Estimates for ideal, clean interfaces

Formula  Method  Remark  Ideal work of separation [J/m2]
Zr2Ni(110) (I4/mcm)/LiRhO2(0001) (R-3m) stack  ML-predicted r²SCAN+rVV10  this method failed a lab check: work of separation  1.65
Bi2Te2Se(0001) (R-3m)/CaWO4(001) (I41/a) stack  ML-predicted r²SCAN+rVV10  -  0.27
YSe(100) (Fm-3m)/BaSnO3(100) (Pm-3m) stack  ML-predicted r²SCAN+rVV10  this method failed a lab check: work of separation  3.48
HfTe2(0001) (P-3m1)/CdS(0001)B (P63mc) stack  ML-predicted r²SCAN+rVV10  this method failed a lab check: work of separation  0.38
CaO2(001) (I4/mmm)/BiVO4(010) (C2/c) stack  ML-predicted r²SCAN+rVV10  -  0.61
Ru(0001) (P63/mmc)/Li2Te(110) (Fm-3m) stack  ML-predicted r²SCAN+rVV10  this method failed a lab check: work of separation  1.35
Al(100) (Fm-3m)/RbHoSe2(0001) (R-3m) stack  ML-predicted r²SCAN+rVV10  this method failed a lab check: work of separation  0.23
TiAl-terminated Ti3AlC(001) with a Fe(110) overlayer  ML-predicted r²SCAN+rVV10  this method has passed no lab check, and failed one on pairs that react  3.77
TbHg(110) (Pm-3m)/AgInS2(101) (I-42d) stack  ML-predicted r²SCAN+rVV10  this method failed a lab check: work of separation  2.06
ScSi(111) (Cmcm)/AgScO2(01-12) (R-3m) stack  ML-predicted r²SCAN+rVV10  this method failed a lab check: work of separation  1.59
Mo(110) (Im-3m)/LuVO4(100) (I41/amd) stack  ML-predicted r²SCAN+rVV10  this method failed a lab check: work of separation  1.35
Cr3C(010) (Pnma)/Pt2Ge3(001) (Pnma) stack  ML-predicted r²SCAN+rVV10  -  3.99
TiAl-terminated Ti3AlN(111) with a Mo(110) overlayer  ML-predicted r²SCAN+rVV10  this method has passed no lab check, and failed one on pairs that react  5.15
KMgF3(110) with a Ru(0001) overlayer  ML-predicted r²SCAN+rVV10  this method failed a lab check: a work of adhesion's change between two substrates  0.64
PbO(001) with a Cu(001) overlayer  ML-predicted r²SCAN+rVV10  this method failed a lab check: a work of adhesion's change between two substrates  0.85
LaSn3(111) (Pm-3m)/BaMg2As2(0001) (P-3m1) stack  ML-predicted r²SCAN+rVV10  this method failed a lab check: work of separation  0.81